Surrogate-model predictions for real and hypothetical materials (not simulated directly).

a Cr(110) contact to single-layer Bi2Se3 was studied in ML-r²SCAN+rVV10 with HSE06 band edges (remark: this method failed a lab check), where its n-type Schottky barrier equals -0.5 eV.
monolayer BiOI on CoSi2(111) was studied in ML-r²SCAN+rVV10 with HSE06 band edges (remark: this method failed a lab check), where its n-type Schottky barrier equals 0.1 eV.
Within ML-r²SCAN+rVV10 with HSE06 band edges, a PtTe contact to single-layer SnSe (remark: this method failed a lab check) is found to have an n-type Schottky barrier of 1.2 eV.
monolayer PtSe2 on ZrSiTe was studied in ML-r²SCAN+rVV10 with HSE06 band edges (remark: this method failed a lab check), where its n-type Schottky barrier equals 0.9 eV.
a Zr(10-10) contact to single-layer GaTe was studied in ML-r²SCAN+rVV10 with HSE06 band edges (remark: this method failed a lab check), where its n-type Schottky barrier equals 1.2 eV.
a Nb2CS2 contact to single-layer GaTe was studied in ML-r²SCAN+rVV10 with HSE06 band edges (remark: this method failed a lab check), where its n-type Schottky barrier equals 1.7 eV.
Within ML-r²SCAN+rVV10 with HSE06 band edges, an Y(0001) contact to single-layer h-BN (remark: this method failed a lab check) is found to have an n-type Schottky barrier of 1.4 eV.
Within ML-r²SCAN+rVV10 with HSE06 band edges, monolayer GaTe on NiSi2(110) (remark: this method failed a lab check) is found to have an n-type Schottky barrier of 0.9 eV.
Within ML-r²SCAN+rVV10 with HSE06 band edges, an Ir(111) contact to single-layer SnSe (remark: this method failed a lab check) is found to have an n-type Schottky barrier of 0.8 eV.
Within ML-r²SCAN+rVV10 with HSE06 band edges, a Tl(0001) contact to single-layer MoSi2N4 (remark: this method failed a lab check) is found to have an n-type Schottky barrier of 0.0 eV.
Within ML-r²SCAN+rVV10 with HSE06 band edges, monolayer ZrSe3 on Pd(110) (remark: this method failed a lab check) is found to have an n-type Schottky barrier of 0.4 eV.
Within ML-r²SCAN+rVV10 with HSE06 band edges, a NbC(100) contact to single-layer TiS3 (remark: this method failed a lab check) is found to have an n-type Schottky barrier of 0.1 eV.
a TaN(100) contact to single-layer InSe was studied in ML-r²SCAN+rVV10 with HSE06 band edges (remark: this method failed a lab check), where its n-type Schottky barrier equals 0.6 eV.
Within ML-r²SCAN+rVV10 with HSE06 band edges, a Cu(100) contact to single-layer WSSe (Se side down) (remark: this method failed a lab check) is found to have an n-type Schottky barrier of 0.9 eV.
Within ML-r²SCAN+rVV10 with HSE06 band edges, an Ag(111) contact to single-layer WSe2 (remark: this method failed a lab check) is found to have an n-type Schottky barrier of 0.5 eV.
a Sb(01-12) contact to single-layer WSSe (S side down) was studied in ML-r²SCAN+rVV10 with HSE06 band edges (remark: this method failed a lab check), where its n-type Schottky barrier equals 0.4 eV.
monolayer ZrS3 on NbC(100) was studied in ML-r²SCAN+rVV10 with HSE06 band edges (remark: this method failed a lab check), where its n-type Schottky barrier equals 0.0 eV.
Within ML-r²SCAN+rVV10 with HSE06 band edges, a Cu(110) contact to single-layer BiOBr (remark: this method failed a lab check) is found to have an n-type Schottky barrier of -0.6 eV.
monolayer WSi2N4 on ZrN(100) was studied in ML-r²SCAN+rVV10 with HSE06 band edges (remark: this method failed a lab check), where its n-type Schottky barrier equals 0.0 eV.
a TaS2 contact to single-layer BiOI was studied in ML-r²SCAN+rVV10 with HSE06 band edges (remark: this method failed a lab check), where its n-type Schottky barrier equals 1.2 eV.
a HfTe2 contact to single-layer WSe2 was studied in ML-r²SCAN+rVV10 with HSE06 band edges (remark: this method failed a lab check), where its n-type Schottky barrier equals 1.3 eV.
Within ML-r²SCAN+rVV10 with HSE06 band edges, a Pt(100) contact to single-layer WSi2N4 (remark: this method failed a lab check) is found to have an n-type Schottky barrier of 1.9 eV.
a VTe2 contact to single-layer GaSe was studied in ML-r²SCAN+rVV10 with HSE06 band edges (remark: this method failed a lab check), where its n-type Schottky barrier equals 1.4 eV.
Within ML-r²SCAN+rVV10 with HSE06 band edges, a Re(0001) contact to single-layer PtTe2 (remark: this method failed a lab check) is found to have an n-type Schottky barrier of 0.9 eV.